Estimates, from a fitted model

Columns: ML-estimated band gap [eV]; ML-estimated Debye θ [K]; ML-estimated thermal conductivity k [W/(cm K)]
GdCd2InS5 | 2.29 241 0.013
AlSb0.94P0.06 | 1.60 301 0.20
K4W0.6Mo1.4Cl10O | 1.52 186 0.008
Co0.23Sn0.77O2 | 2.73 523 0.13
LaIn7O12 | 3.64 411 0.035
KBiTe2 | 0.58 166 0.0078
Si0.9Ge0.1O2 | 7.74 551 0.041
NiBiClO2 | 2.41 254 0.021
Al2BS | 1.80 573 0.23
Cs6Rb4Se2Te12Zn9 | 2.37 148 0.0052